{"formula": "TmOs2Si2", "sg": "I4/mmm, #139", "case": "(112) facet", "xc": "ML-r²SCAN", "surface energy σ [J m-2]": 2.05}
{"formula": "LaGd3O4Te2", "sg": "C2/m", "xc": "ML-HSE06", "formation energy [eV/atom]": -3.12}
{"formula": "amorphous GeSbSe (atomic ratio Ge:Sb:Se = 31:5:64)", "xc": "ML-r2SCAN with HSE06's shift", "remark": "a learned potential made the glass; this method failed a lab check", "predicted E_Tauc [eV]": 1.50}
{"formula": "Fe3Al2Si4(010)/KErS2(10-14) interface", "xc": "ML-r2SCAN+rVV10", "remark": "this method failed a lab check", "work of separation W_sep [J m-2]": 1.13}